A fitted model's guesses (not first-principles results).

| Compound | Space group | Functional | Remark | Magnetization M [μB/atom] |
|---|---|---|---|---|
| Nd24Al7VO48 (neodymium aluminum vanadium oxide) | Cm | ML-DFT-HSE06 | 4f moments left out | 0.031 |
| Ni5Pd6Hf | P-3m1 | ML-DFT-r2SCAN | - | 0.355 |
| ZrTcO4 (zirconium technetium oxide) | I41md | ML-DFT-r2SCAN | - | 0.000 |
| Cu2NiGeS4 | C2 | ML-DFT-r2SCAN | - | 0.000 |
| Cs6PuAg3S6F7 | P2/c | ML-r2SCAN+rVV10 | - | 0.038 |
| Au2SnTe | P-6m2 | ML-r2SCAN+rVV10 | - | 0.000 |
| Ni2Cu2Ti intermetallic | P-3m1 | ML-DFT-PBEsol | - | 0.000 |
| ThTe4 | P4/nbm | ML-r2SCAN+rVV10 | - | 0.000 |
| TlSc(SCN)3 | P21/c | ML-DFT-r2SCAN | - | 0.000 |
| Cd2MgI6 (cadmium magnesium iodide) | R-3m | ML-r2SCAN+rVV10 | - | 0.000 |
| Sr4MgO5 (strontium magnesium oxide) | Cmcm | ML-r2SCAN+U | - | 0.000 |
| Ge2Br | P-3m1 | ML-rev-vdW-DF2 | - | 0.000 |